compound, functional, remark, modulus of elasticity [GPa]
a-Zr₀.₆Zn₀.₁₇Ge₀.₁₇Si₀.₀₆O₁.₈₃, ML-r2SCAN+rVV10, a learned potential made the glass, 117
amorphous Si59B21P20 oxide, ML-r2SCAN+rVV10, a learned potential made the glass, 52.5
amorphous Zr73Ni27 oxide, ML-r2SCAN+rVV10, a learned potential made the glass, 135
amorphous Pt₇₉Rh₁₀Si₁₁ alloy, ML-r²SCAN, a learned potential made the glass; the modulus is about 15% above a fully relaxed glass's, 110